ML-r²SCAN gives trigonal AgZnIrF6 (silver zinc iridium fluoride) in P-31c, #163 a conduction-band effective mass of 0.54 m0. ML-r²SCAN predicts that amorphous Y45Ni40La15 oxide (remark: a learned potential made the glass) has a low-frequency dielectric constant of 18.4. ML-r²SCAN predicts that trigonal KSn2BiS6 (potassium tin bismuth sulfide) in P-31m, #162 has a shear modulus of elasticity of 14.6 GPa. ML-r²SCAN predicts that ReRh deposited on a-HfO2 (remark: a learned potential made the glass; this method failed a lab check) has an effective metal work function of 4.45 eV.